Approximate values from a learned model for real and hypothetical materials

With ML-r2SCAN+rVV10, we obtain for the (11-20) face of LaAgBa3S6 (R-3c) a surface energy of 0.59 J/m2. Calculations on the (211) face of BiAl4Sb3 (I-42m) with ML-r2SCAN yield a surface energy of 0.70 J/m2. With ML-r2SCAN, we obtain for the (111) surface of Sr2Fe2O5 (Pbcm) a surface energy of 1.08 J/m2. Calculations on the (105) surface of ReIr4C5 (Immm) with ML-r2SCAN yield a surface energy of 2.51 J/m2.